Estimates from a network trained on simulations for real and hypothetical materials

When a substitutional vanadium impurity at the Ti site in titanium(IV) oxide (TiO₂) (Pbcn) is calculated with ML-HSE06 (remark: further charges may be stable), the ε(+/0) − E_v is 1.95 eV.

When In₂Sr₃P₄ (C2/m) is calculated with ML-r2SCAN+rVV10, the average electron effective mass is 0.31 m_e.

When RuSm₂Ge (Amm2) is calculated with ML-r2SCAN, the modulus of elasticity in shear is 26.1 GPa.

When the (010) surface of CsGaO2 (C2/c) is calculated with ML-r2SCAN+rVV10, the ionisation energy is 4.07 eV.

When ScRbO₂ (I4̄2d) is calculated with ML-r2SCAN+rVV10, the modulus of elasticity in shear is 19.1 GPa.

We ran ML-r2SCAN+rVV10 with HSE06 band edges on Bi₂Al₄O₉ (010) (Pbam) on top of ZrO₂ (111) (Fm3̄m) and found that its ΔE_v (Bi₂Al₄O₉ relative to ZrO₂) is 0.56 eV.

When a-Si₃₁.₁Ge₁.₄Sr₁.₄O₆₆.₂ is calculated with ML-r2SCAN (remark: a learned potential made the glass), the total dielectric constant (electronic + ionic) is 4.30.

We ran ML-r2SCAN on In₅ZnSi (R3m) and found that its K_0 is 45.7 GPa.

When the (010) surface of SnO (P212121) (from the bulk band edges) is calculated with ML-HSE06, the ionisation energy is 5.03 eV.

We ran ML-r2SCAN on KNaO₄ (P1̄) and found that its average electron effective mass is 5.3 m_e.

We ran an ML model of a learned potential on a-GaGeAsSe (atomic ratio Ga:Ge:As:Se = 34:32:28:6) and found that its dens. is 4.86 g/cm^3.

When NaSrGaTeO6 (I-4) is calculated with ML-r2SCAN, the r2SCAN high-frequency relative permittivity is 3.83.